formula & symmetry & system & method & remark & result \\
\hline
Fe$_{3}$Co$_{2}$Sb$_{8}$Pd$_{2}$W & P2$_{1}$2$_{1}$2 & - & ML-r²SCAN & - & shear modulus 53 GPa \\
Sr$_{3}$Pd$_{20}$Si$_{6}$ & Fm$\bar{3}$m & - & ML-r²SCAN & - & estimated band gap 0.00 eV \\
Y$_{2}$Ru$_{3}$Sn & P$\bar{3}$m1 & (0001) surface plane & ML-RPBE & - & adsorption energy of N by RPBE -1.31 eV \\
TiCo$_{6}$Ga & Pmma & (011) surface plane & ML-r²SCAN & - & surface energy 2.18 J/m2 \\
LaAl0.75Sc0.25O3/LaSc0.25Lu0.75O3 (substrate: BiAl0.25Sc0.75O3(001)) & - & - & an ML model of a dielectric-dependent hybrid+SOC & this method failed a lab check & electron barrier from the first layer into the second 0.80 eV \\
C$_{11}$H$_{15}$N$_{3}$Se$_{3}$S & P$\bar{1}$ & - & ML-r2SCAN+rVV10 & - & hole mass 5.9 m_e \\
CuPdCl4 & P63 & - & ML-r²SCAN & - & bulk modulus 13.8 GPa \\
AlSb/In$_{x}$Ga$_{1-x}$As (x = 0.375), (001) orientation, at the in-plane lattice constant of GaSb & - & - & ML-HSE06+SOC & this method failed a lab check & hole barrier from the first layer into the second -0.04 eV \\
MgSbO$_{3}$F & Immm & - & ML-r2SCAN+rVV10 & - & shear modulus 80 GPa \\
Ti$_{6}$NS$_{8}$O$_{33}$F$_{9}$ & P1 & - & ML-r²SCAN & - & energy of formation -2.17 eV/atom \\
GaAlF$_{6}$ & R$\bar{3}$ & Fe$_{Al}$ defect, in the growth that favours it most & ML-r2SCAN with HSE06 band edges & further charges may be stable & formation energy with Fermi level in mid gap 0.13 eV \\
Cd$_{3}$Se$_{2}$S & Cmc2$_{1}$ & - & ML-r²SCAN & - & electronic permittivity 6.07 \\
Y$_{2}$Zr$_{2}$ScGe$_{6}$ & P$\bar{4}$m2 & - & ML-r2SCAN+rVV10 & - & energy of formation -0.84 eV/atom \\
diamond(111)–NiSi interface & - & - & ML-r2SCAN with HSE06 band edges & this method failed a lab check & electron barrier 4.52 eV \\
C6H4ZnBr4O2 & P21/c & - & ML-r2SCAN+rVV10 & - & hole mass 5.7 m_e \\
P-6m2 WN(0001) on C2/m Lu2Si2O7(110) & - & - & ML-r2SCAN+rVV10 with HSE06 band edges & this method failed a lab check & electron barrier 1.96 eV \\
Sc3MnFe3Ru2 & Imma & - & ML-r²SCAN & - & energy of formation -0.26 eV/atom \\
Sr$_{2}$Sb$_{2}$S$_{5}$ & P2$_{1}$/c & (100) surface plane & ML-r2SCAN+rVV10 & - & ionization energy 5.19 eV \\
NbFeO4 & I41/a & neutral O vacancy, O-rich & ML-r²SCAN & - & defect formation energy 3.83 eV \\
Mg$_{2}$CrFeN$_{4}$ & P2/m & Cr_Fe + Fe_Cr antisite pair, charge: 0 & ML-r²SCAN & - & energy to exchange two nearby atoms -0.31 eV \\
La$_{4}$MgTiZn$_{2}$ & R$\bar{3}$m & - & ML-r²SCAN & - & bulk modulus 42.3 GPa \\
VMnCoAl & C2/m & - & ML-r²SCAN & - & plasma frequency 1.84 eV \\
Mg$_{3}$Co$_{8}$CuO$_{16}$ & Cc & - & ML-HSE06 & - & estimated band gap 3.03 eV \\
ThCl$_{4}$(100)/CuGaS$_{2}$(101) & - & - & ML-r2SCAN+rVV10 with HSE06 band edges & - & valence offset (film less substrate) -2.84 eV \\